1. Ba₀.₃₅Ge₀.₄₅Se₀.₂ glass: ML-r²SCAN+rVV10 (remark: a learned potential made the glass) formation energy -0.89 eV/atom
2. In₀.₁₁Ge₀.₃Se₀.₀₄S₀.₅₅ glass: ML-r²SCAN+rVV10 (remark: a learned potential made the glass) formation energy -0.34 eV/atom
3. Sb₀.₀₅Te₀.₇₈Se₀.₁₇ glass: ML-r²SCAN+rVV10 (remark: a learned potential made the glass) formation energy 0.10 eV/atom
4. Ge₀.₁₂Te₀.₄₁S₀.₄₇ glass: ML-r²SCAN+rVV10 (remark: a learned potential made the glass) formation energy -0.01 eV/atom